ML-r²SCAN gives Ni5Ge3 (R-3m) a predicted energy band gap of 0.0 eV.
ML-r²SCAN+rVV10 gives Cmc21 Rb2S3(110) on a P63/mmc WS2(0001) substrate (remark: this method failed a lab check) a work of separation of 0.2 J m-2.